Surrogate-model predictions

Calculations on Sn on Ga's site next to W on Ga's site in wurtzite GaN (P63mc) with ML-hybrid DFT (HSE06) (remark: shallow levels aren't counted) yield a donor level (+/0) above E_v of 3.13 eV.

With ML-predicted hybrid DFT (HSE06), we obtain for the Cl_O-Zr_O complex in monoclinic ZrO2 (remark: shallow levels aren't counted) a donor level (+/0) above E_v of 4.45 eV.

Calculations on the In_Zr-N_O complex in ordered Hf0.5Zr0.5O2 (No. 7) (ordered alloy structure) with ML-estimated hybrid DFT (HSE06) (remark: shallow levels aren't counted) yield a triple donor level (3+/2+) above E_v of 1.48 eV.

Calculations on the Cd_Ga-K_i complex in monoclinic Ga2O3 with surrogate hybrid DFT (HSE06) (remark: shallow levels aren't counted) yield a donor level (+/0) above E_v of 0.55 eV.

Calculations on the Li_Al-P_N complex in wurtzite AlN (No. 186) with ML-hybrid DFT (HSE06) (remark: shallow levels aren't counted) yield an acceptor level (0/-) above E_v of 2.2 eV.

Calculations on the Sc_La-Na_i complex in hexagonal La2O3 with ML-hybrid DFT (HSE06) (remark: shallow levels aren't counted) yield an acceptor level (0/-) above E_v of 5.17 eV.

Calculations on the Ge_Si-Na_Si complex in β-Si3N4 with estimated hybrid DFT (HSE06) (remark: shallow levels aren't counted) yield a double acceptor level (-/2-) above E_v of 2.17 eV.

With ML-hybrid DFT (HSE06), we obtain for Si on O's site next to interstitial F in alpha-quartz SiO2 (P3221) (remark: shallow levels aren't counted) an acceptor level (0/-) above E_v of 4.34 eV.